Estimates, from a fitted model

For each compound: ML-estimated thermal conductivity [W/(m K)]; ML-estimated bulk modulus [GPa]; ML-estimated temperature of fusion [K]
Nb₀.₅₁Ta₀.₄₉B | 72 284 3368
Sc2Se3 | 2.88 56 1813
CaFBaBiTe₃ | 0.68 32.7 1255
Cr₀.₀₄Sc₁.₉₆SO₂ (#194) | 7.4 140 2219
BiLiTe₂ | 0.70 30.4 1005
La₄Cu₀.₅Ni₀.₅O₇ | 2.67 130 2169
Ir₅P₄O₂₀ | 17.1 126 1320
Ga₂P₂H₉S₁₁N | 1.36 16.0 608
YP₂Au | 14.3 104 1423
Mg₁.₅Ni₀.₅SiO₄ | 4.75 157 1952
Ag₃P₇Pb₂O₂₁ | 1.12 56 997
Nb₃K₇ | 20.7 9.3 648
Si₃WO₈ | 6.6 69 1444
HfSbRh | 9.6 146 2031
GdGa₀.₇Ge₁.₃ | 9.8 76 1313
Ho₁.₉₉Co₀.₀₁Se₃ | 1.64 65 1915